Rough figures, taken from calculations and perturbed at random

approximate HSE06 gives La on Hf's site next to N on O's site in monoclinic HfO2 [P21/c] (remark: the host may rearrange around La_Hf–N_O(+3); La_Hf–N_O(+2) has rearranged away from the named sites; the host may rearrange around La_Hf–N_O(+2)) a transition level ε(+3/+2) measured from the VBM of 0.85 eV.
approximate HSE06 predicts that a pair made of nitrogen substituting for oxygen and aluminum substituting for zirconium in HfZrO4 [No. 7] (chemically ordered alloy) (remark: the host may rearrange around Al_Zr–N_O(+4)) has a transition level ε(+4/+3) measured from the VBM of 1.24 eV.